Neural-network predictions for materials that may not exist (not calculations):

[ML-r²SCAN+rVV10] Pd (111)/1L-MoTe2: rigid work of separation = 1.59 J m⁻²
[ML-r²SCAN+rVV10] TaS2/1L-SnS: rigid work of separation = 0.44 J m⁻²
[ML-r²SCAN+rVV10] monolayer WSe2 on IrTe2: rigid work of separation = 0.32 J m⁻²
[ML-r²SCAN+rVV10] monolayer WSe2 on CoSi2(111): rigid work of separation = 0.38 J m⁻²
[ML-r²SCAN+rVV10] monolayer GaSe on TiTe2: rigid work of separation = 0.25 J m⁻²
[ML-r²SCAN+rVV10] HfSiS/1L-phosphorene: rigid work of separation = 0.31 J m⁻²
[ML-r²SCAN+rVV10] Cu3Au (111)/1L-BiOBr: rigid work of separation = 0.41 J m⁻²
[ML-r²SCAN+rVV10] PtTe/1L-α-In2Se3 (tetrahedral In down): rigid work of separation = 0.30 J m⁻²
[ML-r²SCAN+rVV10] monolayer PtSe2 on NbS2: rigid work of separation = 0.32 J m⁻²
[ML-r²SCAN+rVV10] NbC (100)/1L-MoSi2N4: rigid work of separation = 0.46 J m⁻²
[ML-r²SCAN+rVV10] monolayer WSi2N4 on Zn(0001): rigid work of separation = 0.38 J m⁻²
[ML-r²SCAN+rVV10] monolayer Bi2Se3 on Au(111): rigid work of separation = 0.64 J m⁻²